Estimates from a network trained on simulations for real and hypothetical materials

LaScO<sub>3</sub> (#148) | ML-DFT-r2SCAN | m<sub>e</sub>*: 1.80 m0
Sn solute in Cu at 450 K | ML-DFT-r2SCAN | free energy of grain boundary segregation: -0.63 eV
GaPtMg<sub>2</sub> (#194) | ML-DFT-r2SCAN | intraband plasma frequency: 5.52 eV
yttrium monosilicate (Y<sub>2</sub>SiO<sub>5</sub>) (#15), Ni interstitial | an ML model of the study of a defect (r²SCAN, against HSE06's band edges) (remark: further charges may be stable) | formation energy of the defect with the Fermi level at mid-gap, under growth conditions that favour it: 2.41 eV
CoMg<sub>19</sub>O<sub>20</sub> (#123) | ML-r²SCAN+U and HSE06 | high-frequency dielectric constant: 3.04
Ba7Mg2Sb2Te6 (P-3m1), neutral Te vacancy, Te-rich | ML-r²SCAN+rVV10 | formation energy: 4.46 eV
Ge(111) contacted by Y<sub>5</sub>Sn<sub>3</sub> | ML-r²SCAN with HSE06 band edges (remark: this method failed a lab check) | n-type Schottky barrier: 0.42 eV
Rh solute in Al at 650 K | ML-DFT-r2SCAN | free energy of grain boundary segregation: -0.51 eV
Co<sub>8</sub>TlLuSr<sub>2</sub>O<sub>14</sub> (#2) | ML-r²SCAN+U | effective mass of a hole (m*<sub>h</sub>): 6.1 m0
Cd<sub>2</sub>AsF<sub>2</sub> (#14), vacancy on the Cd sublattice, at the chemical potential limit most favorable to the defect | ML-r²SCAN+rVV10 with HSE06 band edges (remark: further charges may be stable) | energy of defect formation with the Fermi level at the gap centre: 0.79 eV
Ti<sub>2</sub>HfCrS<sub>6</sub> (#146) | ML-DFT-r2SCAN | predicted band gap: 0.00 eV
GaSb/In<sub>0.25</sub>Al<sub>0.625</sub>Ga<sub>0.125</sub>Sb on GaAs(001) | ML-HSE06+SOC (remark: this method failed a lab check) | conduction band lineup (second layer measured from the first layer): -0.23 eV
MnBaF<sub>6</sub> (#225) | ML-r²SCAN+U | formation enthalpy: -3.26 eV atom⁻¹
MgHfPd (P4/nmm) | ML-DFT-r2SCAN | predicted band gap: 0.00 eV
Ga(SO4)F (P-1, No. 2) | ML-DFT-r2SCAN (remark: without LO-TO splitting) | highest Γ-point phonon frequency: 1220 cm⁻¹
tetragonal GeO<sub>2</sub>(101)/FeAs<sub>2</sub>(101) heterojunction | ML-r²SCAN+rVV10 with HSE06 band edges | valence band lineup (film measured from the substrate): -2.48 eV
K<sub>0.5</sub>Ag<sub>0.5</sub>NbO<sub>3</sub>/KNbO<sub>3</sub> on KNb<sub>0.75</sub>Sb<sub>0.25</sub>O<sub>3</sub>(001) | an ML model of a dielectric-dependent hybrid+SOC (remark: this method failed a lab check) | valence band lineup (first layer measured from the second layer): 0.24 eV
KDyS<sub>2</sub>(0001)/Pd<sub>4</sub>S(100) | ML-r²SCAN+rVV10 (remark: this method failed a lab check) | work per unit area to separate the interface into two free surfaces: 1.04 J/m^2
Mg<sub>2</sub>BrCl<sub>3</sub> (#166), S atom occupying a Cl lattice site | ML-r²SCAN+rVV10 with HSE06 band edges (remark: further charges may be stable) | E(−/0) - E<sub>VBM</sub>: 2.54 eV
Nb<sub>6</sub>ZrY<sub>6</sub>F<sub>2</sub> (#166) | ML-r²SCAN+rVV10 | formation enthalpy: -0.64 eV atom⁻¹
V3Ge on Si(111) | ML-r²SCAN with HSE06 band edges (remark: this method failed a lab check) | n-type Schottky barrier: 0.40 eV
SiGe<sub>3</sub> covered by a-LuPO<sub>4</sub> | ML-r²SCAN with hybrid band edges (remark: a learned potential made the glass; this method failed a lab check) | CBO (insulator relative to the semiconductor): 3.72 eV
amorphous Sn65As20Si15 oxide | ML-r²SCAN with HSE06's shift (remark: a learned potential made the glass; this method failed a lab check) | predicted optical gap E<sub>opt</sub> from Tauc extrapolation: 2.83 eV
ZnRh<sub>3</sub>Hf<sub>4</sub> (#139) | ML-DFT-r2SCAN | elastic shear modulus: 41.8 GPa